Formula & Symmetry & Method & Photon energy hν at the 10 per micron onset of direct absorption [eV] \\
\hline
CsSeCN & Pnma & ML-r²SCAN+rVV10 shifted to the HSE06 gap & 5.40 \\
K3BiBrCl8 & #14 & ML-r²SCAN+rVV10 shifted to the HSE06 gap & 2.73 \\
K2ScCrSe4 & P2/m & ML-r²SCAN+rVV10 shifted to the HSE06 gap & 2.47 \\
Ba6AlP4Cl3O16 & #15 & ML-r²SCAN shifted to the HSE06 gap & 7.73 \\
PbY2Te4 & #166 & ML-r²SCAN shifted to the HSE06 gap & 2.42 \\
Rb2TiNb6O18 & #164 & ML-r²SCAN shifted to the HSE06 gap & 4.50 \\
Ca3GeN3H & #15 & ML-r²SCAN shifted to the HSE06 gap & 4.05 \\
LaBiZnO4 & #14 & ML-r²SCAN+rVV10 shifted to the HSE06 gap & 4.35 \\